All results below come from a machine-learned surrogate that estimates what the named method would give; none is a calculation or measurement. Some random noise has been added.

Estimated DFT (r2SCAN) energy of segregation (dopant at the optimal interface site minus dopant in the semiconductor) for boron at an interstitial site sitting between the Li film and the SiGe(001) surface (remark: an idealized interface): about -2.6 eV.
What does estimated DFT (r2SCAN) give for the segregation energy (best interface site versus semiconductor bulk, negative values favour pile-up) of substitutional bismuth sitting between the RuZn3 film and the Si(001) surface (remark: an idealized interface)? -0.33 eV.
Estimated DFT (r2SCAN) dopant segregation energy (best interface site relative to the semiconductor interior, negative if the interface is preferred) for one phosphorus atom in place of a host Si atom sitting between the TiNi2Ga film and the Si(001) surface (remark: an idealized interface): -0.6 eV.
If estimated DFT (r2SCAN) is used for magnesium on a host lattice site located at the SiGe(001)/ZrNi2Ga boundary (remark: an idealized interface), the resulting dopant segregation energy is -1.86 eV.
What does estimated DFT (r2SCAN) give for the energy of segregation (dopant at the optimal interface site minus dopant in the semiconductor) of interstitial oxygen at the interface that Si(110) forms with YRh5 (relaxed from COD 1523668) (remark: an idealized interface)? -0.51 eV.
The bulk-to-interface transfer energy (dopant energy at the best interface site minus that in the semiconductor) obtained with estimated DFT (r2SCAN) for chlorine at an interstitial site sitting between the SiN0.52O1.22 film and the SiGe(001) surface (remark: an idealized interface; a learned potential made the glass) is -2.83 eV.
Within the estimated DFT (r2SCAN) approximation, the interface segregation energy (referenced to the dopant inside the semiconductor, negative if the best interface site attracts it) for the niobium interstitial at the interface of SiGe(110) with an overlayer of PtSi (remark: an idealized interface) takes the value -1.8 eV.
For tin on the Si sublattice at the interface that Si(001) forms with Al0.6Nd0.4O1.5 (remark: an idealized interface; a learned potential made the glass), the interfacial segregation energy at the estimated DFT (r2SCAN) level of theory is about -0.1 eV.
In estimated DFT (r2SCAN), the dopant segregation energy (best interface site relative to the semiconductor interior, negative if the interface is preferred) associated with an interstitial vanadium atom sitting between the YGa2 (relaxed from COD 1523117) film and the Si(111) surface (remark: an idealized interface) is -0.7 eV.
The value we adopt for the estimated DFT (r2SCAN) interface segregation energy (referenced to the dopant inside the semiconductor, negative if the best interface site attracts it) of iron at an interstitial site at the buried interface of LaGe-covered Ge(001) (remark: an idealized interface) is about -2.6 eV.
The estimated DFT (r2SCAN) energy of segregation (dopant at the optimal interface site minus dopant in the semiconductor) for the C_Si substitutional defect at the junction of Hf0.7Al0.3O1.59N0.18 and SiGe(001) (remark: an idealized interface; a learned potential made the glass) is about -0.7 eV.
The value we adopt for the estimated DFT (r2SCAN) segregation energy (minimum dopant energy over interface sites minus its energy within the semiconductor) of the Mn_i defect at the interface that Si(110) forms with MoN (remark: an idealized interface) is about -0.9 eV.
Note on the Na (bcc)/SiGe(001) heterointerface hosting the N_Si substitutional defect (remark: an idealized interface): segregation energy (final minus initial energy as the dopant leaves the semiconductor interior for the best interface site) with estimated DFT (r2SCAN) is -1.06 eV.
The estimated DFT (r2SCAN) result for the bulk-to-interface segregation energy of substitutional tellurium at the plane of contact between HfGe2 and Si(001) (remark: an idealized interface) is about -1.86 eV.
